Estimates for ideal, clean interfaces

At the ML-r2SCAN+rVV10 level, a film of HgIn(10-14) [R-3m] on strontium hafnate (010) [Pnma] (remark: this method failed a lab check: work of separation) shows a work of separation of 0.8 J/m².
According to ML-r2SCAN+rVV10, a film of titanium ditelluride (0001) [P-3m1] on lanthanum monotelluride (100) [Fm-3m] has a work of separation of 1.1 J/m².
At the ML-r2SCAN+rVV10 level, a film of platinum diselenide (0001) [P-3m1] on erbium oxyselenide (0001) [P-3m1] (remark: this method failed a lab check: work of separation) shows a work of separation of 0.6 J/m².
According to ML-r2SCAN+rVV10, a film of cobalt(II,III) oxide (100) [Fd-3m] on Ba2NF(10-14) [R-3m] has a work of separation of 2.6 J/m².